Estimated by a model fitted to DFT

Compound	Space group	Case	Method	Result
3C-SiC	F-43m	complex of a Sb atom occupying a Si site and a H interstitial	estimated HSE06	binding energy for all-neutral constituents 1.62 eV
diamond	-	Ga substituting for C paired with interstitial Co	ML-predicted HSE06	pair binding energy for a Fermi level at the conduction band's bottom 0.21 eV
monoclinic ZrO2	-	Ge_Zr-Mn_i complex	estimated HSE06	stabilization energy of the pair in Ge_Zr(0) + Mn_i(+2) → Ge_Zr–Mn_i(+2) 0.81 eV
polar orthorhombic HfO2	-	niobium replacing a hafnium atom paired with interstitial chromium	surrogate HSE06	energy gain upon Nb_Hf(-3) + Cr_i(-2) → Nb_Hf–Cr_i(-5) 0.33 eV
β-Ga2O3	-	Mo substituting for Ga adjacent to O at an interstitial site	ML-estimated HSE06	reaction energy gain for Mo_Ga(+1) + O_i(-2) → Mo_Ga–O_i(-1) 1.85 eV
α-quartz SiO2	-	Sb on interstitial sites in charge state +5	ML-r2SCAN	hopping barrier for long-range diffusion 1.4 eV
bixbyite In2O3	Ia-3	one S atom in place of a host O atom directly beside a single Y atom replacing In	estimated HSE06	binding energy at E_F = the conduction band's bottom -0.21 eV
θ-Al2O3	-	Lu_Al-Sc_Al complex	ML-predicted HSE06	complex binding energy, Lu_Al(+1) + Sc_Al(0) → Lu_Al–Sc_Al(+1) 0.11 eV
silicon	-	indium at a silicon site next to zinc on the silicon site	estimated HSE06	energy gain upon In_Si(0) + Zn_Si(0) → In_Si–Zn_Si(0) 1.47 eV
zinc-blende GaAs	-	vacancy-assisted Re on Ga sites (with V_Ga), q = -1	ML-estimated r2SCAN	migration barrier 2.28 eV
wurtzite AlN	P63mc	nearest-neighbour configuration of the N monovacancy and interstitial Li	ML-predicted HSE06	neutral-state association energy 2.94 eV
rock-salt MgO	-	Cd on Mg's site next to interstitial H	ML-estimated HSE06	association energy for Cd_Mg(+1) + H_i(+1) → Cd_Mg–H_i(+2) -0.31 eV